Please note that all values here are machine-learned estimates of the indicated method's results, not actual calculations or measurements. Some random noise has been added.

We report the estimated HSE06 neutral-pair binding energy (positive when the pair is more stable than its separate neutral parts) for the nearest-neighbour configuration of substitutional Cu on the Cd site and a single Pd interstitial in CdTe as 1.2 eV.
Using estimated HSE06, we find that the neutral-pair binding energy (positive when the pair is more stable than its separate neutral parts) for one vanadium atom in an interstitial position in the first coordination shell of substitutional Cd on the C site in C (Fd-3m) is 6.0 eV.
For the nearest-neighbour pair of the Mg_Sn substitutional defect and the In-on-Sn substitution in SnO (P4/nmm), the binding energy (drop in energy from two distant neutral defects to one neutral pair) expected from estimated HSE06 is 0.12 eV.
Next is In2O3 (Ia-3) containing Ni at an interstitial site and an extra Pd atom between lattice sites as nearest neighbours, where estimated HSE06 puts the pair dissociation energy (energy needed to split the neutral pair into isolated neutral defects) at 1.0 eV.
Checked the estimated HSE06 neutral complex binding energy for the 1NN complex of the B_Mo substitutional defect with a single B adatom in monolayer MoSe2 and got about 3.8 eV.
Result for one B atom adsorbed on the sheet paired with Na on the Te sublattice at nearest-neighbour distance in monolayer MoTe2, estimated HSE06 level, binding energy (cost of moving the two defects far apart, all species neutral): 1.8 eV.
Using estimated HSE06, we find that the pairwise binding energy for the C-on-N substitution in the first coordination shell of the Li interstitial in BN (P63/mmc) (remark: all defects neutral) is 3.7 eV.
Using estimated HSE06, we find that the neutral binding energy (referenced to the two isolated neutral defects, positive if pairing is favoured) for a single vanadium interstitial with one Li atom in place of a host Ga atom as its nearest neighbour in zinc-blende GaP is 2.94 eV.
The entry for a single Cd atom replacing B directly beside Ti at a site normally held by B in BN (F-43m) (remark: all defects neutral) records the estimated HSE06 pairwise binding energy as 3.6 eV.
In this work, the association energy (energy released on pairing, with all species neutral) for a defect pair in cuprite Cu2O with a single Re atom replacing Cu next to C at a site normally held by Cu at the estimated HSE06 level is about 2.02 eV.
For the pair binding energy (energy of the isolated neutral defects minus that of the neutral pair) of a pair of adjacent defects in fluorite CeO2 comprising the V_O defect and substitutional Sb on the Ce site, estimated HSE06 yields 0.8 eV.
